β-Al0.25Ga1.75O3/β-Al0.5In0.5GaO3 on β-Ga2O3(010) by an ML model of a dielectric-dependent hybrid + spin-orbit coupling (remark: this method failed a lab check) -> hole barrier from β-Al0.25Ga1.75O3 into β-Al0.5In0.5GaO3 -0.19 eV
interface of BaxSr1−xTiO3 (x = 0.5) with YScO3 on BaSn0.25Ti0.75O3(001) by an ML model of a dielectric-dependent hybrid + spin-orbit coupling (remark: this method failed a lab check) -> hole barrier from Ba0.5Sr0.5TiO3 into YScO3 0.33 eV
interface of SrZrO3 with KNbO3 on SrTiO3(001) by an ML model of a dielectric-dependent hybrid + spin-orbit coupling (remark: this method failed a lab check) -> hole barrier from SrZrO3 into KNbO3 -0.31 eV
interface of PbHfO3 with BaSnO3 on SrZr0.5Ti0.5O3(001) by an ML model of a dielectric-dependent hybrid + spin-orbit coupling (remark: this method failed a lab check) -> hole barrier from PbHfO3 into BaSnO3 1.42 eV
interface of Ba0.5Sr0.5Zr0.25Hf0.75O3 with SrHfO3 on NdGaO3(001) by an ML model of a dielectric-dependent hybrid + spin-orbit coupling (remark: this method failed a lab check) -> hole barrier from Ba0.5Sr0.5Zr0.25Hf0.75O3 into SrHfO3 0.03 eV
BaTiO3/NaTaO3 on La0.5Y0.5ScO3(001) by an ML model of a dielectric-dependent hybrid + spin-orbit coupling (remark: this method failed a lab check) -> hole barrier from BaTiO3 into NaTaO3 0.40 eV
interface of BaxSr1−xZrO3 (x = 0.5) with YGaO3 on LSAT(001) by an ML model of a dielectric-dependent hybrid + spin-orbit coupling (remark: this method failed a lab check) -> hole barrier from Ba0.5Sr0.5ZrO3 into YGaO3 -0.10 eV
interface of β-Al0.75In0.5Ga0.75O3 with β-(AlxGa1−x)2O3 (x = 0.125) on β-Al0.25In0.5Ga1.25O3(010) by an ML model of a dielectric-dependent hybrid + spin-orbit coupling (remark: this method failed a lab check) -> hole barrier from β-Al0.75In0.5Ga0.75O3 into β-Al0.25Ga1.75O3 -0.06 eV
interface of BaTiO3 with BaZrxTi1−xO3 (x = 0.75) on YAl0.25Lu0.75O3(001) by an ML model of a dielectric-dependent hybrid + spin-orbit coupling (remark: this method failed a lab check) -> hole barrier from BaTiO3 into BaZr0.75Ti0.25O3 0.58 eV
interface of KTaxSb1−xO3 (x = 0.5) with LaAlxLu1−xO3 (x = 0.5) on PbHf0.5Ti0.5O3(001) by an ML model of a dielectric-dependent hybrid + spin-orbit coupling (remark: this method failed a lab check) -> hole barrier from KTa0.5Sb0.5O3 into LaAl0.5Lu0.5O3 -0.57 eV
interface of LaGaxLu1−xO3 (x = 0.75) with SrGeO3 on BaTiO3(001) by an ML model of a dielectric-dependent hybrid + spin-orbit coupling (remark: this method failed a lab check) -> hole barrier from LaGa0.75Lu0.25O3 into SrGeO3 0.07 eV
interface of SrSnO3 with K0.5Na0.5Ta0.75Nb0.25O3 on KTaO3(001) by an ML model of a dielectric-dependent hybrid + spin-orbit coupling (remark: this method failed a lab check) -> hole barrier from SrSnO3 into K0.5Na0.5Ta0.75Nb0.25O3 -0.54 eV